# Learned estimates of DFT results for materials that may not exist (not simulated directly)

We ran ML-r²SCAN+rVV10 on Mo$_{2}$GaC(0001) on Nb$_{3}$Al$_{2}$C(100) (remark: this method failed a lab check) and found that its work of separation is 4.75 J/m².
We ran ML-r²SCAN+U on VPaO$_{5}$ in Cc and found that its ion-clamped dielectric constant is 4.42.
When CdCa$_{12}$O$_{13}$ in I4/m is calculated with ML-DFT (r2SCAN), the modulus of rigidity is 78 GPa.
When amorphous SiO$_{2}$/HfO$_{2}$ with a mixed-oxide dipole layer (75% Ta, 25% Y) is calculated with ML-DFT (r2SCAN) (remark: a learned potential made the glass; this method failed a lab check; the HfO2 is largely crystalline), the V$_{t}$ shift is -0.167 V.
We ran ML-r²SCAN+rVV10 on a (01$\bar{1}$8)-oriented RuSeS surface in R3m and found that its E$_{surf}$ is 1.31 J/m².
We ran ML-HSE06+SOC on the junction between GaAsP (25% P) and AlAsP (50% P) on a (001) Al$_{0.1875}$Ga$_{0.8125}$P substrate (remark: this method failed a lab check) and found that its conduction-band offset (AlAs$_{0.5}$P$_{0.5}$ minus GaAs$_{0.75}$P$_{0.25}$) is -0.56 eV.
We ran ML-r²SCAN+rVV10 on ordered Ga$_{0.25}$Al$_{0.75}$Sb$_{0.75}$As$_{0.25}$ in Pmn2$_{1}$ and found that its effective mass of a hole (m*$_{h}$) is 0.37 mₑ.
We ran ML-r²SCAN with HSE06 band edges on O$_{\mathrm{P}}$ in Cu$_{4}$SiP$_{8}$ in I4$_{1}$/a (in the growth that favours it most) (remark: further charges may be stable) and found that its ΔH$_{f}$ (E$_{F}$ = E$_{VBM}$ + E$_{g}$/2) is 2.53 eV.
We ran ML-r²SCAN+rVV10 on Mg$_{2}$Na$_{2}$Te$_{3}$ in R$\bar{3}$m and found that its formation enthalpy is -1.06 eV/atom.
We ran ML-DFT (r2SCAN) on B and Mn on each other's sites in MnBO2 in I-42d (charge: 0) and found that its E$_{f}$ (close antisite pair) is 3.40 eV.
When MnFeV4O12 in C2 is calculated with ML-hybrid DFT (HSE06), the estimated band gap is 1.85 eV.
We ran an ML model of a learned potential on amorphous Ge43As8Te49 and found that its mass per unit volume is 5.35 g/cm3.